# Machine-learning estimates (not first-principles results)

ML-r2SCAN+rVV10 run on a-Al2O3-La2O3-Nb2O5 (molar ratio 66:28:6) (remark: a learned potential made the glass) finished: average nearest-neighbor bond length = 2.09 Å
ML-r2SCAN run on intermetallic SrMgZn2Sc2 in P-3m1 finished: shear wave velocity = 2.7 km s⁻¹
ML-r2SCAN+U run on RbCoCrF6 (rubidium cobalt chromium fluoride) in P312 finished: E(VB) − E(VB−1) in the spin channel of the valence-band maximum = 0.01 eV
ML-r2SCAN run on LiBe2CrY4S8Cl8 in C2 finished: E_coh per atom = 4.5 eV/atom
ML-HSE06+SOC run on GaAs0.375Sb0.625/Al0.25Ga0.75As0.5Sb0.5 heterostructure, (001) orientation, at the in-plane lattice constant of InP finished: estimated bandgap of Al0.25Ga0.75As0.5Sb0.5 = 1.1 eV
ML-r2SCAN run on intermetallic Sr3Hf4 in I4/mmm finished: solar absorptance of an opaque sample = 45 %
ML-r2SCAN+U+rVV10 run on GdAlF6 in C2 finished: energy offset of the next same-spin conduction band = 0.0 eV
ML-r2SCAN run on Pt2AuSi4 (platinum gold silicide) in R-3m finished: E_coh per atom = 5.1 eV/atom
ML-r2SCAN with HSE06 band edges run on MgBeSn2P4 (magnesium beryllium tin phosphide) in I-4, C atom occupying a P lattice site (C_P), under the most favorable growth conditions for the defect (remark: further charges may be stable) finished: formation energy at the VBM for charge state 0 = 3.2 eV
ML-r2SCAN run on AlF3 (aluminum fluoride) in R-3c, (0001)-oriented surface, from the bulk band edges finished: EA = 3.8 eV
ML-r2SCAN run on As2FrInO9 in I-4m2 finished: conduction-band effective mass parallel to the ab plane = 2.7 m0
ML-r2SCAN with HSE06 band edges run on InGa7O12 (indium gallium oxide) in P-1, Ni atom occupying an In lattice site (Ni_In), under the most favorable growth conditions for the defect (remark: further charges may be stable) finished: formation energy at the VBM for charge state 0 = 1.1 eV
ML-r2SCAN run on MoO5Te in Cc finished: maximum piezoelectric energy-harvesting figure of merit (FOM) = 26.1 GPa
ML-r2SCAN+U run on CLi3NiO7P in P21/m finished: estimated direct gap Eg^dir = 4.3 eV
ML-r2SCAN+rVV10 run on Pm-3m RuAl(110) on R-3c Ba3W2O9(01-12) finished: interface dipole barrier = 1.4 eV
ML-r2SCAN run on Ga4Sb2SnTe in I-4 finished: conduction-band effective mass parallel to the ab plane = 0.04 m0
ML-r2SCAN run on intermetallic Ta14CoBi in Cmmm finished: minimum unscreened plasma energy over polarizations = 2.6 eV
ML-r2SCAN+rVV10 run on scandium monosilicide (111)/BaAg2 (011) interface finished: contact potential difference = 1.8 eV
ML-r2SCAN run on intermetallic TiNi4Al in C2/m finished: elastic stiffness C12 = 169 GPa
ML-r2SCAN+U+rVV10 run on NiLu2O7 (nickel lutetium oxide) in C2/c finished: estimated direct gap Eg^dir = 1.4 eV
ML-r2SCAN run on NdRh2AgP2 (neodymium rhodium silver phosphide) in P-3m1 finished: energy of the lowest-lying plasmon = 17 eV
ML-r2SCAN run on intermetallic Cd9AlBi2 in P4/mmm finished: elastic stiffness C33 = 64 GPa
ML-r2SCAN run on Mg6NiCaO8 (magnesium nickel calcium oxide) in Pmmm finished: energy span of the magnon dispersion = 112 meV
ML-r2SCAN+rVV10 run on K3TeS2 in P-62m finished: estimated band gap including spin-orbit coupling = 0.4 eV
ML-r2SCAN run on Ba2RhIrGe2 (barium rhodium iridium germanide) in Pmc21 finished: E_coh (SOC) = 4.6 eV/atom
ML-r2SCAN run on AlC4N2S in P-6m2 finished: elastic stiffness C44 = 1 GPa
ML-r2SCAN+SOC run on F5GeSc in Immm finished: conduction-band spin-splitting coefficient α = 0.000 eV Å
ML-r2SCAN run on Sr5As4P4 in C2/m finished: high-frequency edge of the phonon DOS = 453 1/cm
ML-r2SCAN run on C4GeHf9Si2Ti2 in P4mm finished: density of electronic states at εF = 0.46 per eV per atom
ML-r2SCAN run on Na6La2CeS9 in P21 finished: V/N = 24 Å3/atom
ML-r2SCAN run on Pt2Cu3AlGe4 (platinum copper aluminum germanide) in P-4m2 finished: bulk modulus B = 131 GPa
ML-r2SCAN run on La2YNbCoSO7 in P4mm, at 300 K finished: Γ_4ph as a percentage of Γ_total for heat-carrying phonons = 9